Estimated by a model fitted to DFT

formula & method & remark & W$_{sep}$ [J/m2] \\
\hline
Cmcm VB (111) on top of Pm$\bar{3}$m YAg (100) & ML-estimated r²SCAN+rVV10 & - & 3.22 \\
Fm-3m Co2MnGe(100) on Fm-3m MgO(100) & ML-estimated r²SCAN+rVV10 & this method failed a lab check: work of separation & 1.95 \\